## YF3 [Pnma]
ML-DFT-r2SCAN results
phonon cut-off frequency ν_max: 521 cm⁻¹